Machine-learning estimates, not calculations

Q: What does ML-predicted r2SCAN+rVV10 give for TlF(100) on top of rhombohedral Ga2O3(01-12)?
A: The work per unit area to separate the interface into two free surfaces is 0.5 J/m^2.

Q: What does ML-predicted r2SCAN+rVV10 give for Fd-3m YNi2(100) on Fm-3m ThN(100)?
A: The work per unit area to separate the interface into two free surfaces is 2.7 J/m^2.

Task: estimate the ML-predicted r2SCAN+rVV10 result for V2GaC(0001) on top of Ca2GeO4(010) (remark: this method failed a lab check: work of separation).
Answer: work per unit area to separate the interface into two free surfaces 1.5 J/m^2

Task: estimate the ML-predicted r2SCAN+rVV10 result for I41/amd ZrSiO4(110) on R-3m CuGaO2(01-12).
Answer: work per unit area to separate the interface into two free surfaces 0.9 J/m^2

Task: estimate the ML-predicted r2SCAN+rVV10 result for Fm-3m LiI(111) on P63/mmc LaSeF(0001).
Answer: work per unit area to separate the interface into two free surfaces 1.1 J/m^2

Task: estimate the ML-predicted r2SCAN+rVV10 result for HgIn(11-20) on top of Dy(0001).
Answer: work per unit area to separate the interface into two free surfaces 2.3 J/m^2

Q: What does ML-predicted r2SCAN+rVV10 give for Fm-3m PtIn2(110) on Fm-3m LaMg3(111)?
A: The work per unit area to separate the interface into two free surfaces is 2.3 J/m^2.

Task: estimate the ML-predicted r2SCAN+rVV10 result for LaMg(111) on top of HfSe2(0001) (remark: this method failed a lab check: work of separation).
Answer: work per unit area to separate the interface into two free surfaces 1.4 J/m^2

Q: What does ML-predicted r2SCAN+rVV10 give for NbSi2(0001) on top of NaBiO3(0001) (remark: this method failed a lab check: work of separation)?
A: The work per unit area to separate the interface into two free surfaces is 4.5 J/m^2.

Q: What does ML-predicted r2SCAN+rVV10 give for the Ga(010)–anatase-structured TiO2(101) interface (remark: this method failed a lab check: a work of adhesion's change between two substrates)?
A: The reversible work per unit area to separate the interface into two free surfaces is 0.6 J/m^2.

Q: What does ML-predicted r2SCAN+rVV10 give for Pbcn W2C(111) on P4/mmm K2PdCl4(001) (remark: this method failed a lab check: work of separation)?
A: The work per unit area to separate the interface into two free surfaces is 1.9 J/m^2.

Q: What does ML-predicted r2SCAN+rVV10 give for Pnma SrRuO3(010) on P63/mmc CuScO2(11-20) (remark: this method failed a lab check: work of separation)?
A: The work per unit area to separate the interface into two free surfaces is 1.7 J/m^2.

Q: What does ML-predicted r2SCAN+rVV10 give for P21/c MoO2(10-1) on P-6m2 NbN(10-10)?
A: The work per unit area to separate the interface into two free surfaces is 1.6 J/m^2.

Q: What does ML-predicted r2SCAN+rVV10 give for CoSi2(111) on top of RbCaF3(100) (remark: this method failed a lab check: work of separation)?
A: The work per unit area to separate the interface into two free surfaces is 0.7 J/m^2.

Q: What does ML-predicted r2SCAN+rVV10 give for P-4m2 Si3Ge(112) [diamond structure (110)] on Fm-3m Rb2S(110)?
A: The work per unit area to separate the interface into two free surfaces is 0.9 J/m^2.

Task: estimate the ML-predicted r2SCAN+rVV10 result for W2C(010) on top of LiPb(10-11).
Answer: work per unit area to separate the interface into two free surfaces 2.6 J/m^2

Task: estimate the ML-predicted r2SCAN+rVV10 result for HgI2(001) on top of SiC(111)B [F-43m].
Answer: work per unit area to separate the interface into two free surfaces 0.8 J/m^2

Q: What does ML-predicted r2SCAN+rVV10 give for WC(10-11) on top of YMg(110)?
A: The work per unit area to separate the interface into two free surfaces is 3.2 J/m^2.

Task: estimate the ML-predicted r2SCAN+rVV10 result for P63/mmc NiAs(10-10) on Fd-3m LaNi2(100).
Answer: work per unit area to separate the interface into two free surfaces 3.1 J/m^2

Q: What does ML-predicted r2SCAN+rVV10 give for Mo5Ge3(110) on top of Ti3Al(10-10)?
A: The work per unit area to separate the interface into two free surfaces is 4.1 J/m^2.

Q: What does ML-predicted r2SCAN+rVV10 give for BaMoO3(110) on top of tetragonal YSi2(103)?
A: The work per unit area to separate the interface into two free surfaces is 1.2 J/m^2.

Q: What does ML-predicted r2SCAN+rVV10 give for P63/mmc Cr2AlC(10-10) on P63/mmc V2AlC(10-10)?
A: The work per unit area to separate the interface into two free surfaces is 5 J/m^2.

Task: estimate the ML-predicted r2SCAN+rVV10 result for Au(100) on top of CdZnTe2(100) [zincblende (110)] (remark: this method failed a lab check: work of separation).
Answer: work per unit area to separate the interface into two free surfaces 1.1 J/m^2

Task: estimate the ML-predicted r2SCAN+rVV10 result for I-42d CuInS2(101) on P42/mnm GeO2(110).
Answer: work per unit area to separate the interface into two free surfaces 1 J/m^2

Task: estimate the ML-predicted r2SCAN+rVV10 result for Ru7B3(10-10) on top of HfRu(110).
Answer: work per unit area to separate the interface into two free surfaces 4.9 J/m^2

Q: What does ML-predicted r2SCAN+rVV10 give for Cu3Au(100) on top of CoGa(110)?
A: The work per unit area to separate the interface into two free surfaces is 3.3 J/m^2.

Q: What does ML-predicted r2SCAN+rVV10 give for TiAl(110) on top of PbTe(100) (remark: this method failed a lab check: work of separation)?
A: The work per unit area to separate the interface into two free surfaces is 1.4 J/m^2.

Task: estimate the ML-predicted r2SCAN+rVV10 result for Zn(0001) on ZrO2-ended BaZrO3(001) (cubic perovskite structure) (remark: this method failed a lab check: a work of adhesion's change between two substrates).
Answer: reversible work per unit area to separate the interface into two free surfaces 0.7 J/m^2

Task: estimate the ML-predicted r2SCAN+rVV10 result for TmAu(100) on top of NaHoS2(10-14) (remark: this method failed a lab check: work of separation).
Answer: work per unit area to separate the interface into two free surfaces 1.6 J/m^2

Task: estimate the ML-predicted r2SCAN+rVV10 result for FeNi3(110) on top of Ba3SiO5(001) (remark: this method failed a lab check: work of separation).
Answer: work per unit area to separate the interface into two free surfaces 1.3 J/m^2

Q: What does ML-predicted r2SCAN+rVV10 give for LuS(100) on top of HfB2(11-20)?
A: The work per unit area to separate the interface into two free surfaces is 2.6 J/m^2.

Q: What does ML-predicted r2SCAN+rVV10 give for LaPd3(100) on top of Au(111)?
A: The work per unit area to separate the interface into two free surfaces is 2.7 J/m^2.